Surrogate-model predictions

Calculations on the interface between Ca(001) and TaN(10−11) (ε-TaN structure) with ML-r2SCAN+rVV10 (remark: this method has passed no lab check, and failed one on pairs that react) yield a work of separation of 2.21 J/m^2.
Calculations on a film of Tc(10-11) (P63/mmc) on NiB(010) (Cmcm) with ML-r2SCAN+rVV10 yield a work of separation of 4.28 J/m^2.
With ML-r2SCAN+rVV10, we obtain for a film of Ca2V2O7(001) (P-1) on Ge2ON2(010) (Cmc21) a work of separation of 1.3 J/m^2.
Calculations on a film of CaMg2As2(10-11) (P-3m1) on Ca2SiO4(100) (Pnma) with ML-r2SCAN+rVV10 yield a work of separation of 1 J/m^2.
With ML-r2SCAN+rVV10, we obtain for a film of Ir(110) (Fm-3m) on CsPbBr3(010) (Pnma) (remark: this method failed a lab check: work of separation) a work of separation of 1.72 J/m^2.
Calculations on a film of Bi(01-12) (R-3m) on InSb(100) (F-43m) with ML-r2SCAN+rVV10 (remark: this method failed a lab check: work of separation) yield a work of separation of 0.59 J/m^2.
With ML-r2SCAN+rVV10, we obtain for a film of C(110) (Fd-3m) on Cs2TeCl6(111) (Fm-3m) a work of separation of 0.26 J/m^2.
Calculations on a film of AlInAs2(112) (P-4m2) [zincblende (110)] on Sr2SnS4(100) (Ama2) with ML-r2SCAN+rVV10 yield a work of separation of 0.59 J/m^2.
With ML-r2SCAN+rVV10, we obtain for Pnma PdSi(101) on I4/mmm WSi2(001) a work of separation of 2.73 J/m^2.
Calculations on a film of NiO(100) (Fm-3m) on Ge(100) (Fd-3m) with ML-r2SCAN+rVV10 yield a work of separation of 0.83 J/m^2.
Calculations on a film of Pt(110) (Fm-3m) on Na2S(110) (Fm-3m) with ML-r2SCAN+rVV10 (remark: this method failed a lab check: work of separation) yield a work of separation of 1.59 J/m^2.
With ML-r2SCAN+rVV10, we obtain for a film of WC(10-10) (P-6m2) on MoC(11-20) (P-6m2) a work of separation of 4.87 J/m^2.
Calculations on a film of NbFeSb(110) (F-43m) on CuI(100) (F-43m) with ML-r2SCAN+rVV10 yield a work of separation of 0.89 J/m^2.
Calculations on a film of V2O5(001) (P21/m) on Sr3As4(010) (Fdd2) with ML-r2SCAN+rVV10 yield a work of separation of 1.54 J/m^2.
Calculations on a film of TiSi2(111) (Fddd) on AgCd2GaS4(100) (Pmn21) with ML-r2SCAN+rVV10 (remark: this method failed a lab check: work of separation) yield a work of separation of 1.02 J/m^2.
Calculations on a film of YbPd(110) (Pm-3m) on ThCu2P2(0001) (P-3m1) with ML-r2SCAN+rVV10 (remark: this method failed a lab check: work of separation) yield a work of separation of 2.05 J/m^2.